Compound  Symmetry  Method  Maximum thickness-shear electromechanical coupling coefficient k² [%]
SrSi7P10  Pc  ML-r2SCAN  2.2
Ca$_{11}$Ga$_{14}$O$_{32}$  C2  ML-r2SCAN  0.7
LaGaV$_2$O$_8$  I$\bar{4}$m2  ML-r2SCAN  2.7
K$_2$PbSe$_3$  Cmc2$_1$  ML-r2SCAN  2.9
TlH2AsO3  Pna21  ML-r2SCAN  1.4
NbSI  R3m  ML-r2SCAN+rVV10 and HSE06  0.3
magnesium silicon nitride (MgSiN$_2$)  I$\bar{4}$2d  ML-r2SCAN  7.3
NaPt2S3  P63mc  ML-r2SCAN+rVV10 and r2SCAN  0.9
TeS3O9  Cc  ML-r2SCAN  8.9
NaBeAsO$_4$  Pna2$_1$  ML-r2SCAN  4.1
Ag2CdSiS4  I-42m  ML-r2SCAN  6.2
Mg$_2$OS  R3m  ML-r2SCAN+rVV10 and r2SCAN  10.5